Machine-learning estimates, not calculations

We ran estimated r2SCAN+rVV10 on K (100) [Im-3m]/ZnSe (110) [F-43m] (remark: this method failed a lab check: work of separation) and found that its work of separation is 0.7 J/m².
We ran estimated r2SCAN+rVV10 on I4/mmm VNi3(112) on Fm-3m Co(100) and found that its work of separation is 4.8 J/m².
We ran estimated r2SCAN+rVV10 on Zr(0001) on B-ended ZrB2(0001) (aluminium diboride structure) (remark: this method has passed no lab check, and failed one on pairs that react) and found that its work of separation is 8 J/m².
We ran estimated r2SCAN+rVV10 on ZnAl₂O₄ (110) [Fd-3m]/ZnCr₂O₄ (110) [Fd-3m] and found that its work of separation is 4.4 J/m².
We ran estimated r2SCAN+rVV10 on Y₂C (10-14) [R-3m]/SrRuO₃ (010) [Pnma] and found that its work of separation is 4 J/m².
When Ar (110) [Fm-3m]/TlI (001) [Cmcm] is calculated with estimated r2SCAN+rVV10, the work of separation is 0.1 J/m².
When AgAlTe₂ (101) [I-42d]/CaP (10-10) [P-62m] is calculated with estimated r2SCAN+rVV10, the work of separation is 0.9 J/m².
We ran estimated r2SCAN+rVV10 on TmIn₃ (100) [Pm-3m]/TiIr₃ (111) [Pm-3m] and found that its work of separation is 3.4 J/m².
We ran estimated r2SCAN+rVV10 on FeB (110) [Pnma]/Pt (111) [Fm-3m] and found that its work of separation is 4.3 J/m².
We ran estimated r2SCAN+rVV10 on Co₂MnGa (110) [Fm-3m]/B (11-20) [R-3m] (remark: this method failed a lab check: work of separation) and found that its work of separation is 3.4 J/m².
We ran estimated r2SCAN+rVV10 on Fm-3m Co(111) on P-3m1 Sb2Te(0001) and found that its work of separation is 1.7 J/m².
When P6/mmm TiB2(10-12) on Fd-3m Ti2C(100) is calculated with estimated r2SCAN+rVV10, the work of separation is 4.2 J/m².
When a Mo (110) coating on HfO₂ (001) (baddeleyite type) is calculated with estimated r2SCAN+rVV10 (remark: this method failed a lab check: a work of adhesion's change between two substrates), the work of separation is 2.1 J/m².
When TaGe₂ (0001) [P6₂22]/Nb₄AlC₃ (0001) [P6₃/mmc] is calculated with estimated r2SCAN+rVV10, the work of separation is 4.3 J/m².
When NdCd (110) [Pm-3m]/SrPd₂ (100) [Fd-3m] is calculated with estimated r2SCAN+rVV10, the work of separation is 2.3 J/m².
We ran estimated r2SCAN+rVV10 on a Ce (001) coating on TiO₂ (100) (rutile type) (remark: this method failed a lab check: a work of adhesion's change between two substrates) and found that its work of separation is 2.1 J/m².